Machine-learning estimates, not calculations

I on O's site next to interstitial O in alpha-quartz SiO2 was studied in surrogate HSE06 (remark: shallow levels aren't counted), where its transition level above valence band (+1/0) equals 3.51 eV.

A complex of a single Mn atom replacing Ge and the Cd_Ge substitutional defect at nearest-neighbour separation in rutile GeO2 was studied in ML-HSE06 (remark: shallow levels aren't counted), where its E(-2/-3) − E_VBM equals 3.49 eV.

The V_O-Cu_i complex in monoclinic HfO2 was studied in estimated HSE06 (remark: shallow levels aren't counted), where its transition level above valence band (-2/-3) equals 5.59 eV.

La at an Al site paired with an Y_Al substitution in wurtzite AlN was studied in ML-HSE06 (remark: shallow levels aren't counted), where its thermodynamic +1/0 level above the valence band equals 0.58 eV.